{"formula": "Be6BBr3F12(10-11) slab", "sg": "R-3m, No. 166", "xc": "ML-r2SCAN meta-GGA", "γ_surf [J m-2]": 0.34}
{"formula": "Li6GaNi2Pt", "sg": "R3m", "xc": "ML-r2SCAN meta-GGA", "E_form [eV atom⁻¹]": -0.25}
{"formula": "Y2V3SbS5(010) slab", "sg": "Pmmn, No. 59", "xc": "ML-r2SCAN meta-GGA", "vacuum work function [eV]": 4.05}
{"formula": "a-Ti28Ge38Se34", "xc": "ML-r²SCAN+rVV10", "remark": "a learned potential made the glass", "volumetric mass density [g cm⁻³]": 4.95}
{"formula": "CoPdSbS6", "sg": "P312, No. 149", "xc": "ML-HSE06 hybrid DFT", "electronic contribution to the dielectric constant": 11.8}
{"formula": "C10H10N2O8", "sg": "P-1, No. 2", "xc": "ML-r2SCAN meta-GGA", "ε∞ (r2SCAN)": 2.85}
{"formula": "tetragonal Cu2HgGeS4 (001) on an orthorhombic Sr3P4 (100) substrate", "xc": "ML-r²SCAN+rVV10 with HSE06 band edges", "VBO (Cu2HgGeS4 − Sr3P4) [eV]": -0.14}
{"formula": "Ra3Sn2Te6", "sg": "R-3c, No. 167", "case": "point defect H_i", "xc": "an ML model of the study of a defect (r²SCAN, against HSE06's band edges, with one trapped carrier's self-interaction removed)", "remark": "further charges may be stable", "ΔHf of the defect at EF = E_VBM + Eg/2 in its most favorable growth limit [eV]": 1.40}